{"formula": "Ni₅Ga₃ contact to SiGe (110)", "xc": "ML-r2SCAN with HSE06 band edges", "remark": "this method failed a lab check", "n-type barrier height [eV]": 0.65}
{"formula": "Ca2N on SiGe(001)", "xc": "ML-r2SCAN with HSE06 band edges", "remark": "this method failed a lab check", "n-type barrier height [eV]": 0.58}
{"formula": "TaPt₂ contact to BeTe (001)", "xc": "ML-r2SCAN with HSE06 band edges", "remark": "this method failed a lab check", "n-type barrier height [eV]": 2.07}
{"formula": "Ti₅Sn₃ contact to SiGe (110)", "xc": "ML-r2SCAN with HSE06 band edges", "remark": "this method failed a lab check", "n-type barrier height [eV]": 0.58}
{"formula": "YZn12 on AlGaN2(0001)", "xc": "ML-r2SCAN with HSE06 band edges", "remark": "this method failed a lab check", "n-type barrier height [eV]": 1.86}
{"formula": "ZrPt₃ contact to SiGe (001)", "xc": "ML-r2SCAN with HSE06 band edges", "remark": "this method failed a lab check", "n-type barrier height [eV]": 0.70}
{"formula": "Ti₂Pd contact to GaSb (001)", "xc": "ML-r2SCAN with HSE06 band edges", "remark": "this method failed a lab check", "n-type barrier height [eV]": 0.35}
{"formula": "LaTe contact to diamond (001)", "xc": "ML-r2SCAN with HSE06 band edges", "remark": "this method failed a lab check", "n-type barrier height [eV]": 4.17}
{"formula": "TaSi₂ contact to GaN (10-10)", "xc": "ML-r2SCAN with HSE06 band edges", "remark": "this method failed a lab check", "n-type barrier height [eV]": 0.63}
{"formula": "Be₅Au contact to Ge (001)", "xc": "ML-r2SCAN with HSE06 band edges", "remark": "this method failed a lab check", "n-type barrier height [eV]": 0.64}
{"formula": "VPt₃ contact to BAs (110)", "xc": "ML-r2SCAN with HSE06 band edges", "remark": "this method failed a lab check", "n-type barrier height [eV]": 1.45}
{"formula": "PdCu₃ contact to F-terminated diamond (001)", "xc": "ML-r2SCAN with HSE06 band edges", "remark": "this method failed a lab check", "n-type barrier height [eV]": 1.50}
{"formula": "Pt₅Ga₃ contact to CdSe (0001)", "xc": "ML-r2SCAN with HSE06 band edges", "remark": "this method failed a lab check", "n-type barrier height [eV]": 0.07}
{"formula": "TaB₂ contact to c-BN (110)", "xc": "ML-r2SCAN with HSE06 band edges", "remark": "this method failed a lab check", "n-type barrier height [eV]": 3.10}
{"formula": "Tl contact to 6H-SiC (0001)", "xc": "ML-r2SCAN with HSE06 band edges", "remark": "this method failed a lab check", "n-type barrier height [eV]": 0.88}
{"formula": "ScZn₁₂ contact to 3C-SiC (110)", "xc": "ML-r2SCAN with HSE06 band edges", "remark": "this method failed a lab check", "n-type barrier height [eV]": 0.71}
{"formula": "VPd₃ contact to Si (111)", "xc": "ML-r2SCAN with HSE06 band edges", "remark": "this method failed a lab check", "n-type barrier height [eV]": 0.64}
{"formula": "Ta₂AlC contact to N-terminated diamond (001)", "xc": "ML-r2SCAN with HSE06 band edges", "remark": "this method failed a lab check", "n-type barrier height [eV]": 3.40}
{"formula": "ZrH on AlGaSb2(001)", "xc": "ML-r2SCAN with HSE06 band edges", "remark": "this method failed a lab check", "n-type barrier height [eV]": 0.41}
{"formula": "YCu₂ contact to 6H-SiC (0001)", "xc": "ML-r2SCAN with HSE06 band edges", "remark": "this method failed a lab check", "n-type barrier height [eV]": 1.06}
{"formula": "ReO3 on AlGaN2(0001)", "xc": "ML-r2SCAN with HSE06 band edges", "remark": "this method failed a lab check", "n-type barrier height [eV]": 1.16}
{"formula": "Nb₃Os contact to AlGaN₂ (0001)", "xc": "ML-r2SCAN with HSE06 band edges", "remark": "this method failed a lab check", "n-type barrier height [eV]": 1.23}
{"formula": "ZrRh₃ contact to AlGaN₂ (0001)", "xc": "ML-r2SCAN with HSE06 band edges", "remark": "this method failed a lab check", "n-type barrier height [eV]": 2.15}
{"formula": "Mo₂B contact to O-terminated diamond (111)", "xc": "ML-r2SCAN with HSE06 band edges", "remark": "this method failed a lab check", "n-type barrier height [eV]": 3.01}